According to ML-r2SCAN+U, with HSE06's ε∞, monoclinic Al2FeH4RuO8 (Pm) has an ε_s of 10.2.
At the ML-HSE06+SOC level, the In0.25Al0.75As–Zn0.5625Cd0.1875Mg0.25Se heterointerface on a (001) InP substrate (remark: this method failed a lab check) shows a VBO (first layer relative to the second layer) of 0.78 eV.
According to ML-r2SCAN+rVV10, a-(HfO2)0.822(Ta2O5)0.111(SiO2)0.067 (remark: a learned potential made the glass) has an energy of formation of -3.53 eV atom⁻¹.
At the ML-r2SCAN+rVV10 with HSE06 band edges level, P42/mnm MnF2(101) on C2/m In2Ge2O7(111), fit 2 shows a VBO (film relative to the substrate) of 1.17 eV.
At the ML-r²SCAN level, rhombohedral Y12GaFe3O24 (R3m) shows a shear modulus of 61 GPa.
At the ML-r2SCAN+rVV10 level, the Ti-terminated calcium titanate (010) (orthorhombic perovskite structure)–lead (001) interface (remark: this method failed a lab check) shows an interfacial work of separation of 0.50 J/m^2.
At the ML-r²SCAN level, crystalline Zr3Nb in contact with zirconia, interfacial oxygen 2 nm⁻² (remark: a learned potential made the glass; this method failed a lab check) shows an effective metal work function of 3.57 eV.
According to ML-r2SCAN+rVV10, the (10-11) surface of Sb2Te2S (R-3m) (from the bulk band edges) has a VBM depth below vacuum of 4.70 eV.